Surrogate-model predictions

| Compound | Theory | Remark | Separation work [J/m2] |
|---|---|---|---|
| HfRu (100)/AgYTe2 (001) interface | surrogate r²SCAN+rVV10 | this method failed a lab check: work of separation | 2.25 |
| Bi3Se4 (0001)/Ti2O (0001) interface | surrogate r²SCAN+rVV10 | - | 3.32 |
| Mo2C (111)/NbRu (101) interface | surrogate r²SCAN+rVV10 | - | 4.63 |
| Pm-3m SrMg(111) on P4/mmm TiAlN2(110) [rock salt (100)] | surrogate r²SCAN+rVV10 | - | 0.99 |